Estimates, from a fitted model

For each compound: ML-estimated Debye temperature [K]; ML-estimated melting point [K]
AlPNb is 502 1975
As3Cu is 288 853
Sr2MnNi2As2S2 is 244 1372
AlRuGa is 484 1716
Ni0.2375Ho0.0125TiS2 [C2/m] is 404 1464
LuAgAs2 [P4/nmm] is 240 1329
LuAuAs2 is 202 1303
LuAgBi is 177 1425